Machine-learning estimates, not calculations

Q: What does ML-estimated r2SCAN+rVV10 give for the hexagonal Cr2AlC(0001)/tetragonal Y2BiO2(001) interface?
A: The ideal work of separation is 2.9 J m⁻².

Q: What does ML-estimated r2SCAN+rVV10 give for Cmce Ga(001) on P63/mmc Al5C3N(0001) (remark: this method failed a lab check: work of separation)?
A: The ideal work of separation is 0.8 J m⁻².